Read every value below as a machine-learned estimate of what the stated method would give, not as a calculation or measurement. Some random noise has been added.

Checked the estimated r2SCAN+rVV10 relaxed film-substrate work of separation for Au(001) on NaCl(110) with 8.4 atoms/nm² of Cl where the two meet (remark: this method failed a lab check: a work of adhesion's change between two substrates) and got 0.34 J m-2.
In the case of Rh(111) on PtCoO2(01-12) with 2.9 F atoms per square nanometre where the two meet (remark: this method has passed no lab check, and failed one on pairs that react), the relaxed separation energy per unit area from estimated r2SCAN+rVV10 is 2.3 J m-2.
At the estimated r2SCAN level, the relaxed separation work (lower of the values for leaving the impurity on the film or on the substrate) for Ru(0001) bonded to tungsten carbide-structured TaN(10-10) with 11.9 atoms of Cl per square nanometre in between (remark: not checked against measurements) is 0.5 J m-2.
We report the estimated r2SCAN relaxed work of adhesion for a film of Pb(001) on LiNbO3(11-20) with H at 4.9 atoms per nm² at the interface (remark: not checked against measurements) as 0.2 J m-2.
The value we adopt for the estimated r2SCAN impurity-modified work of separation of an overlayer of Ru(0001) on Si-terminated La2SiO5(010) with N at 3.2 atoms per nm² at the buried interface (remark: not checked against measurements) is 0.34 J m-2.
The table lists the estimated r2SCAN+rVV10 film-substrate work of separation (including relaxation, with the impurity remaining on the surface where it is more stable) for the Co(0001)/PtCoO2(01-12) interface after the addition of H impurities at 1.3e15 cm⁻² (remark: this method has passed no lab check, and failed one on pairs that react) as 1.3 J m-2.
As for Au(111) on TiN(110) with B at 11.2 atoms per nm² trapped beneath the film (remark: not checked against measurements), the work of separation (relaxed separated slabs minus the joined interface, per unit area, with the impurity on its preferred side) with estimated r2SCAN comes out at about 1.7 J m-2.
Estimated relaxed separation work for AlF3(01-12) covered first with an amount of F equivalent to 1 ML and then with Ta(110) (remark: this method failed a lab check: a work of adhesion's change between two substrates) (estimated r2SCAN+rVV10): 1.17 J m-2.
Method: estimated r2SCAN; property: relaxed work of separation (cost per unit area of detaching the film, with the impurity on the more favourable face); structure: the Cd(0001)-on-Mo-terminated SrMoO3(001) interface carrying 6.4 F atoms per square nanometre (remark: not checked against measurements); value: about 0.2 J m-2.
This section concerns NiAl(110) on Si-terminated CoSi(111) with O at 10.6 atoms per nm² between them (remark: this method has passed no lab check, and failed one on pairs that react), whose relaxed separation work in estimated r2SCAN+rVV10 is 1.5 J m-2.
The short answer is that the estimated r2SCAN+rVV10 work of separation (relaxed separated slabs minus the joined interface, per unit area, with the impurity on its preferred side) for the Au(111)/MoB(112) junction incorporating B at 0.69 monolayer coverage (remark: this method has passed no lab check, and failed one on pairs that react) is 2.3 J m-2.
Here the relaxed separation energy per unit area for CoAl(110) bonded to MoB2(10-14) with 1.1e15 atoms/cm² of O in between (remark: not checked against measurements) is given by estimated r2SCAN as 0.9 J m-2.
If estimated r2SCAN is used for the Sr(111)/Al-terminated Ti2AlC(0001) junction incorporating 9.6e14 atoms/cm² of S (remark: not checked against measurements), the resulting relaxed adhesion energy (work per area to split the interface, minimized over which surface keeps the impurity) is 0.4 J m-2.
The estimated r2SCAN+rVV10 value of the relaxed work of separation (impurity left on the energetically preferred surface) for Cr(110) in contact with VSi-terminated V3Si(001) across an interface containing 4.6 atoms/nm² of C (remark: this method has passed no lab check, and failed one on pairs that react) is 4.4 J m-2.
Estimated relaxed separation energy per unit area for Cr(110) on α-cristobalite-structured SiO2(101) with a sheet density of 9.0e14 H atoms per cm² between them (remark: not checked against measurements) (estimated r2SCAN): 0.0 J m-2.
Question: For a layer of Sn(100) on a substrate of ZrSiO4(101) with 9.6e14 B atoms per square centimetre sandwiched between them (remark: this method failed a lab check: a work of adhesion's change between two substrates), what is the relaxed separation work (lower of the values for leaving the impurity on the film or on the substrate) in estimated r2SCAN+rVV10? Answer: about 0.94 J m-2.
